Estimates, from a fitted model

Columns: ML-estimated band gap [eV]; ML-estimated high-frequency dielectric constant; ML-estimated Debye temperature [kelvins]; ML-estimated relative permittivity
K2VNaS4 (Fddd, no. 70) | 2.22 4.18 217 9
CsSiAsS5 | 2.72 4.45 196 9
Sb1.2As0.8Te2Se | 0.45 40.0 184 200
Cu2Sn0.3Si0.7S3 | 1.83 7.3 326 10
Li10N3F | 2.68 3.97 676 9
Sn0.96V0.04S2 | 1.97 7.1 228 15
Sn2Te4O11 | 3.98 4.11 256 13
LiCrTi2O6 | 2.30 4.81 622 20
Cu6C3IN6Cl9 | 3.53 3.71 197 4.9
Sr2Mn3In6SnO16 | 2.53 4.15 400 16
Cs2ReTeCl10 | 1.70 3.52 127 6.5
CuIn0.58Al0.42S2 | 2.13 6.1 307 9
KAsP2S6 (P2_1, no. 4) | 2.86 5.00 211 10
Ho(CuS)3 | 1.65 8.2 290 14
RbGa5S6 | 2.85 5.2 240 9
KNbZr2O7 | 3.98 3.94 466 35
CeEuO3 | 2.99 4.51 362 23
K2Bi2Hf3O10 | 3.32 4.54 376 45
Sr2TbNbO6 | 3.81 4.22 442 29
Ag0.1Na1.9Te | 2.50 4.39 204 9
CsTa(AgS2)2 | 2.61 4.47 141 7.2
LaErTeS2 | 2.00 6.9 218 17
BaFe2S0.14Se2.86 | 0.24 7.7 199 17
CsPb2Br3.94Cl1.06 | 3.82 4.25 115 22